* Y3Cu3Sb4 (space group I-43d, cubic), Cu-on-Y antisite defect (Cu_Y): ML-r2SCAN with HSE06 band edges (remark: further charges may be stable) transition level above valence band (0/-1) 0.00 eV
* non-crystalline gallium-silicon-tellurium-selenium (6 at.% Ga, 10 at.% Si, 40 at.% Te and 44 at.% Se): ML-r2SCAN+D3 (remark: a learned potential made the glass) formation energy -0.14 eV/atom
* Ti6Cu7Bi16 (space group Fmm2, orthorhombic): ML-r2SCAN meta-GGA phonon-limited resistivity at 300 K 95 μΩ cm
* In0.25Ga0.75As/In0.6875Ga0.3125P on GaAs(001): ML-HSE06 with spin–orbit coupling (remark: this method failed a lab check) hole barrier from the first layer into the second 0.50 eV